Predictions of a model fitted to DFT

Q: What does ML-r²SCAN give for TiV2ZnNi2 (Fm-3m)?
A: The average linear thermal expansion coefficient at 300 K is 9.4 ppm/K.

Task: estimate the ML-r2SCAN+rVV10 result for KInAl₂Te₄ (#97).
Answer: average linear thermal expansion coefficient at 300 K 22.7 ppm/K